Source of all values: a machine-learned model estimating the named method's output, not calculations or measurements. Some random noise has been added.

The surrogate DFT-HSE06 prediction for the binding energy of the complex (neutral pair from neutral constituents, isolated defects minus complex) of the vacancy–C complex (V(S)–C(S)) in tungstenite (tungsten(IV) sulfide) (P63/mmc, No. 194) is 1.43 eV.
For Ir(111) on OsO2(110) (rutile structure) with 3.3 atoms/nm² of chlorine trapped beneath the film (remark: not checked against measurements), surrogate DFT-r2SCAN gives the relaxed work of adhesion as 0.37 J m-2.
The surrogate DFT-HSE06 value of the binding energy of the complex (neutral pair from neutral constituents, energy cost of separating the pair) for a P_Sc-H_O pair in cubic Sc2O3 (Ia-3) is 3.14 eV.
At the surrogate DFT-HSE06 level, the binding energy Eb (> 0 is attractive) for neutral pair from neutral constituents for the O_i–O_Si pair in zinc-blende Si0.5Ge0.5 (an ordered alloy) is 1.78 eV.
Density functional theory with surrogate DFT-HSE06 puts the cluster binding energy (isolated neutral vacancy and dopants minus the neutral cluster) for the S2GaV cluster in diamond-cubic germanium (Fd-3m, No. 227) at 5.47 eV.
Modelling the W(110)-on-MoSi2(101) (molybdenum disilicide structure) interface carrying oxygen at 1 monolayer coverage (remark: not checked against measurements) with surrogate DFT-r2SCAN, one finds that the work of adhesion (energy per area to part the interface into relaxed surfaces, leaving the impurity where the energy is lower) is about 1.23 J m-2.
